ML estimates for materials that may not exist (not first-principles results).

BaBi2Al2O7 in C2 | ML-r2SCAN meta-GGA | electron polaron coupling constant α 3.6
NaSrScSi2O7 in P2_1/m | ML-r2SCAN meta-GGA | electron polaron coupling constant α 3.1
BaGe2B2O8 in Pnma | ML-r2SCAN meta-GGA | electron polaron coupling constant α 2.6
Ba4Al6As5P5 in C2/c | ML-r2SCAN+rVV10 and r2SCAN | electron polaron coupling constant α 1.1
CsNdP4O12 in C2/c | ML-r2SCAN meta-GGA | electron polaron coupling constant α 3.2
SrGaAlTe4 in P4/nbm | ML-r2SCAN+rVV10 and r2SCAN | electron polaron coupling constant α 0.6
Cs2S2 in P-62m | ML-r2SCAN+rVV10 and r2SCAN | electron polaron coupling constant α 3.2
Y6TiO8(PO4)2 in C2 | ML-r2SCAN meta-GGA | electron polaron coupling constant α 10
PbSb5O7F3 in Cmc2_1 | ML-r2SCAN meta-GGA | electron polaron coupling constant α 5
BiCa2O2(AsO4) in Cmc2_1 | ML-r2SCAN meta-GGA | electron polaron coupling constant α 3.4
Ba3Al2GeAu6S7 in P2_1/c | ML-r2SCAN+rVV10 and r2SCAN | electron polaron coupling constant α 1.6
Cs3NaAlAgF12 in R-3m | ML-r2SCAN meta-GGA | electron polaron coupling constant α 15
ScIn17N18 in R3m | ML-r2SCAN+rVV10 and r2SCAN | electron polaron coupling constant α 0.21
Sr3Ga2WO9 in P-3m1 | ML-r2SCAN meta-GGA | electron polaron coupling constant α 4
NbSc2SbO8 in Cmmm | ML-r2SCAN meta-GGA | electron polaron coupling constant α 2.4
Sr4OCl6 in P6_3mc | ML-r2SCAN+rVV10 and r2SCAN | electron polaron coupling constant α 2.6